Output of a DFT surrogate for possibly hypothetical materials

* LiTlMnO₄ [P6₃/mmc, no. 194]: ML-r2SCAN cohesive energy 4.22 eV/atom
* CsNbN₂ [Pbca, no. 61]: ML-r2SCAN sub-gap reflectivity R 0.165
* FeCu₄GeSe₂F₃ [R3m, no. 160]: ML-r2SCAN reflectance trough wavelength 484 nm
* Ca₁₂Gd₂B₄N₁₂O₃ [Cmce, no. 64]: ML-r2SCAN shifted to the HSE06 gap threshold energy for direct absorption of 10 per micrometer 4.10 eV